Estimates for ideal, clean interfaces

formula & functional & remark & result \\
\hline
P63/mmc Co(10-10) on P21/m Ir4Si5(001) & ML-r2SCAN+rVV10 & - & work of separation (WoS) 3.99 J m-2 \\
Ta(110) on HfSiO4(100) (zircon structure) & ML-r2SCAN+rVV10 & this method failed a lab check: a work of adhesion's change between two substrates & interfacial cleavage energy 1.61 J m-2 \\
Im-3m Na(110) on Im-3m Ir3Ge7(110) & ML-r2SCAN+rVV10 & - & work of separation (WoS) 1.54 J m-2 \\
hexagonal YB2(10-10) grown on hexagonal NiSb(10-11) & ML-r2SCAN+rVV10 & - & work of separation (WoS) 3.58 J m-2 \\
Pnma Ir2Si(001) on P-3m1 SiTe2(01-11) & ML-r2SCAN+rVV10 & - & work of separation (WoS) 2.38 J m-2 \\
cubic Nb3Ge(100) grown on bcc Li(110) & ML-r2SCAN+rVV10 & - & work of separation (WoS) 2.05 J m-2 \\
Pm-3m CsCl(100) on I-42d CuGaSe2(110) & ML-r2SCAN+rVV10 & - & work of separation (WoS) 0.46 J m-2 \\
rhombohedral Ti5Al2C3(0001) grown on perovskite Ti3AlC(110) & ML-r2SCAN+rVV10 & - & work of separation (WoS) 4.13 J m-2 \\